Estimates, from a fitted model

# ML-estimated average volume per atom [Å³]; ML-estimated total thermal conductivity [W/m·K]; ML-estimated ΔH_f [eV/atom]; ML-estimated modulus of compression [gigapascals]
Zn2PIO7: 13.0 1.23 -1.72 56
Na2PdBr4O12: 15.3 1.38 -0.43 21.0
V3Ge10N2O12 (P21/c, #14): 14.9 2.47 -1.46 65
C4H2InS3: 17.4 2.51 0.08 10.4
H5PbC2SeN6Cl: 12.6 1.15 0.01 22.1
BaAu13: 18.8 59 -0.13 130
Mg5Mo2P8O28: 12.1 5.3 -2.64 85
As2Cu1.7248EuRb0.0352: 19.1 7.8 -0.69 59
CaH9C13FO5: 11.0 2.63 -0.52 15.3
TiH8C10N2F3: 10.9 2.44 -0.44 12.2
AsCrC2N3F5: 15.0 1.66 -1.19 15.1
CdEu2Se4: 28 1.46 -1.57 58
MgZrTe3O12: 12.3 3.62 -1.80 111
Rb6Zr3Bi2P8O32: 16.1 1.27 -2.66 47.8
Fe2ZnC4N4: 16.1 3.94 0.14 53
La2IrTl8: 26 20.7 -0.32 57
Ca3V6N8O6: 12.4 4.29 -1.72 79
KLuF2S6 (P-1, #2): 22 1.29 -1.41 21.2
Eu2SrBi2Se4F4: 22 1.00 -2.38 55
AgCB6O2 (P21/c, #14): 9.6 9.6 -0.77 122
CsCdScF6: 17.1 1.42 -3.41 40.9
Rb2V15Se19: 20 1.93 -0.98 58
K2Rh3C3O9F2: 13.6 2.25 -1.56 45.5
AgPt2: 15.5 57 0.02 213